Approximate values from a learned model for known or invented materials (not simulated directly):

compound & space group & theory & imaginary part of the dielectric constant due to interband transitions at 1.5 eV \\
\hline
Zr2Ni2In & P42/mnm & ML-DFT-r2SCAN & 27.2 \\
YPdN & No. 63 & ML-DFT-r2SCAN & 10.3 \\